Estimates for ideal, clean interfaces

At the surrogate r²SCAN+rVV10 level, a tungsten(100) (Im3̄m)/cubic thorium monoselenide (100) junction shows a work of separation of 2.48 J/m².